Approximate values: calculated results with some random noise added.

Checked the approximate DFT-r2SCAN segregation energy per defect for the Ru (20-23) GB with C (site 2) and S (site 3) interstitials and S substituting for Ru at the tight site and got -1.7 eV.
The approximate r2SCAN (VASP, on a learned potential's structure, cutoff ev: 450, mesh ang: 32, semicore: True) number for the segregation energy per defect of a Σ11(113) grain boundary in Mo with C in hole 2 is -1.62 eV.
The table lists the approximate DFT-r2SCAN segregation energy per defect for the H-decorated Σ3(112) GB in W (interstitial position 1) as about -0.52 eV.
Approximate r2SCAN (Ansatz, on a learned potential's structure, mesh ang: 32) puts the segregation energy per defect for a Σ11(332) CSL boundary in Mo missing the atom with the most free volume at about -2.86 eV.
If you need the segregation energy per defect for the O-decorated Σ3(112) GB in W (interstitial position 1), approximate r2SCAN (Ansatz, on a learned potential's structure, grain ang: 18, mesh ang: 48, relaxed ang: 10) gives about -1.66 eV.
Here the segregation energy per defect for a Σ3(111) grain boundary in Rh with S in hole 1 is given by approximate LDA (VASP, on a learned potential's structure, mesh ang: 32) as -0.59 eV.
In the case of a Σ13(510) molybdenum grain boundary decorated with one oxygen atom in each of interstitial voids 1 and 2, the segregation energy per defect from approximate DFT-r2SCAN is about -2.50 eV.
For the segregation energy per defect of a Σ3(111) grain boundary in Cu with a vacancy at the compressed site (3-fold supercell), approximate DFT-r2SCAN yields about 0.30 eV.
For a Σ27(115) grain boundary in Cu with S for its tight atom, we find the approximate LDA (Quantum ESPRESSO, on a learned potential's structure) segregation energy per defect to be -0.46 eV.
In the case of a Σ3(111) grain boundary in Co with B in hole 1, in a 9-fold cell, the segregation energy per defect from approximate r2SCAN (VASP, mesh ang: 24) is about -0.21 eV.
The approximate LDA (VASP, on a learned potential's structure) segregation energy per defect for a Σ11(113) grain boundary in Ir with N at interstitial site 1 (2-fold supercell) is -0.04 eV.
The approximate HSE06 (Ansatz, on a learned potential's structure, coarse mesh) number for the segregation energy per defect of the (110) twist grain boundary (Σ = 3) of Mo with O inserted interstitially in cavity 1 is about -1.93 eV.
For a system consisting of a (10-11) GB in Ru with C inserted in interstice 1, the approximate r2SCAN (Ansatz, on a learned potential's structure, coarse mesh) segregation energy per defect is -0.49 eV.
